Estimated by a model fitted to DFT

compound, symmetry, system, theory, result
2H-AlN, -, Nb occupying one Al site next to the Sc_Al substitutional defect, surrogate HSE06, binding energy for E_F pinned at mid-gap 0.09 eV
α-Al2O3, -, N_i defect and a single W atom replacing Al side by side, ML-estimated HSE06, complex binding energy with E_F at the conduction band's bottom -0.1 eV
alpha-SnO, -, F_O-Mg_Sn complex, ML-estimated HSE06, binding energy (positive if they attract) (F_O(+1) + Mg_Sn(0) → F_O–Mg_Sn(+1)) 0.22 eV
m-HfO2, -, W occupying one Hf site and interstitial Mn on neighbouring sites, ML-estimated HSE06, "energy lowering upon pairing, W_Hf(0) + Mn_i(0) → W_Hf–Mn_i(0) 0.54 eV"
α-quartz SiO2, -, extra Cu atom between lattice sites and I occupying one O site side by side, ML-HSE06, binding energy (positive if they attract) (between neutral defects) 3.29 eV
α-quartz GeO2, P3121, extra K atom between lattice sites in the first coordination shell of the Ge vacancy, estimated HSE06, E_B (neutral) 4.7 eV
zinc-blende GaAs, F-43m, substitutional Al on the Ga site with the In_Ga substitutional defect as its nearest neighbour, ML-predicted HSE06, binding energy in the neutral charge state -0.01 eV
3C-SiC, -, Ag on C's site next to interstitial F, ML-estimated HSE06, binding energy of the pair in charge state 0 1.79 eV